{"formula": "Al4 Cd3 Na3 O12 Rb3", "sg": "P1, triclinic", "xc": "ML-HSE06 hybrid DFT", "estimated least direct gap [eV]": 3.66}
{"formula": "Br2 Cl1 Pb1 Rb1", "sg": "P4/mbm, tetragonal", "xc": "ML-r2SCAN+rVV10", "estimated least direct gap [eV]": 2.20}